rhombohedral Li2CaAs(11-20) surface (#160)
functional: an ML model of the study of adsorption in HSE06 (starting from r²SCAN's structures)
H2O adsorption energy (HSE06): -0.99 eV